Surrogate-model predictions

Within ML-predicted DFT-HSE06, an Y_Ga-Co_i pair in beta-Ga2O3 (C2/m) (remark: shallow levels aren't counted) is found to have a (2+/+) charge transition level above the VBM of 2.47 eV.
Within surrogate DFT-HSE06, an Al_Si-Nb_Si pair in beta-Si3N4 (remark: shallow levels aren't counted) is found to have a (0/−) charge transition level above the VBM of 3.79 eV.
A Ta_Ga-V_In pair in indium gallium zinc oxide (InGaZnO4) (P2/m) (ordered alloy structure) was studied in ML-predicted DFT-HSE06 (remark: shallow levels aren't counted), where its (0/−) charge transition level above the VBM equals 1.04 eV.
A C_Cu-F_i pair in copper oxide (Cu2O) (Pn-3m) was studied in estimated DFT-HSE06 (remark: shallow levels aren't counted), where its (+/0) charge transition level above the VBM equals 0.05 eV.
Within estimated DFT-HSE06, Re on Zn's site next to Re on Zn's site in wurtzite ZnO (P63mc) (remark: shallow levels aren't counted) is found to have a (6+/5+) charge transition level above the VBM of 0.28 eV.
Fe on Hf's site next to Sr on Hf's site in HfZrO4 (Pc) (an ordered alloy) was studied in ML-estimated DFT-HSE06 (remark: shallow levels aren't counted), where its (3−/4−) charge transition level above the VBM equals 3.69 eV.
Interstitial H next to interstitial Li in rutile GeO2 (P42/mnm) was studied in surrogate DFT-HSE06 (remark: shallow levels aren't counted), where its (2+/0) charge transition level above the VBM equals 3.61 eV.
An Al-on-Si substitution paired with a vanadium interstitial in ZrSiO4 (I41/amd) was studied in ML-DFT-HSE06 (remark: shallow levels aren't counted), where its (−/2−) charge transition level above the VBM equals 6.16 eV.
Within surrogate DFT-HSE06, a S_N-Ta_Ga pair in wurtzite GaN (remark: shallow levels aren't counted) is found to have a (2+/+) charge transition level above the VBM of 2.12 eV.
A Ga_Sn-P_Sn pair in cassiterite (SnO2) was studied in ML-predicted DFT-HSE06 (remark: shallow levels aren't counted), where its (+/0) charge transition level above the VBM equals 0.64 eV.
Within ML-DFT-HSE06, B on Al's site next to interstitial Be in alpha-Al2O3 (R-3c) (remark: shallow levels aren't counted) is found to have a (0/−) charge transition level above the VBM of 7.18 eV.
Within ML-DFT-HSE06, a Cl_C-Cl_C pair in 4H-SiC (remark: shallow levels aren't counted) is found to have a (+/0) charge transition level above the VBM of 2.39 eV.